# Values estimated by a neural network (not simulated directly)

1. Ge2 Hf2 Rh1 in I4/mmm: ML-DFT-r2SCAN room-temperature resistivity 52 uOhm cm
2. C1 Nb2 Si1 in P6_3/mmc: ML-DFT-r2SCAN room-temperature resistivity 22.6 uOhm cm
3. Ag2 Si2 Y1 in I4/mmm: ML-DFT-r2SCAN room-temperature resistivity 12.0 uOhm cm
4. Au1 Ni1 Ti2 in Fm-3m: ML-DFT-r2SCAN room-temperature resistivity 50 uOhm cm
5. Ga1 Mo3 N5 in P-6m2: ML-DFT-r2SCAN room-temperature resistivity 52 uOhm cm
6. P2 Pd2 Sc1 in I4/mmm: ML-DFT-PBEsol room-temperature resistivity 24.4 uOhm cm
7. Ni6ZnAl in Fm-3m: ML-DFT-r2SCAN room-temperature resistivity 8.6 uOhm cm
8. Nb3CrMo3Ir6Pd3 in C2: ML-DFT-r2SCAN room-temperature resistivity 42.8 uOhm cm
9. Ca1 In1 Rh2 in P4/mmm: ML-DFT-r2SCAN room-temperature resistivity 7.4 uOhm cm
10. Al4 Ca5 Cu4 Sr1 in P-1: ML-DFT-r2SCAN room-temperature resistivity 49 uOhm cm
11. Ca2Sc3Te6 in C2/m: ML-DFT-r2SCAN room-temperature resistivity 43.1 uOhm cm
12. PrCu2B3 in P6/mmm: ML-DFT-r2SCAN room-temperature resistivity 21.4 uOhm cm
13. Hf1 Mg2 in Cmcm: ML-DFT-PBEsol room-temperature resistivity 31.3 uOhm cm
14. ordered ZrSi0.25Sn0.75 in P6_3/mmc: ML-DFT-r2SCAN room-temperature resistivity 35.0 uOhm cm
15. Ru1 Ti4 Zr1 in C2/m: ML-PBEsol with spin–orbit coupling room-temperature resistivity 55 uOhm cm
16. Mg5Ge2 in Ibam: ML-DFT-r2SCAN room-temperature resistivity 32.2 uOhm cm
17. ScIrPdGe3 in I4/mmm: ML-DFT-PBEsol room-temperature resistivity 53 uOhm cm
18. Ba2 Co1 N2 Ni1 in C2/m: ML-DFT-r2SCAN room-temperature resistivity 31.3 uOhm cm
19. Na2HfMg5TaO9 in I-4m2: ML-DFT-PBEsol room-temperature resistivity 32.9 uOhm cm
20. Mg7 Ni7 Y6 Zn8 in Immm: ML-DFT-r2SCAN room-temperature resistivity 47 uOhm cm
21. Nb1 Pd2 Pt5 in I4/mmm: ML-DFT-r2SCAN room-temperature resistivity 26.8 uOhm cm
22. Al2 In6 Mg3 Yb1 Zn8 in P-3m1: ML-PBEsol with spin–orbit coupling room-temperature resistivity 15.8 uOhm cm
23. Ag3 Ca3 Ga1 in C2/m: ML-DFT-r2SCAN room-temperature resistivity 33.3 uOhm cm
24. Pt3 Zr1 in P6_3/mmc: ML-DFT-r2SCAN room-temperature resistivity 17.9 uOhm cm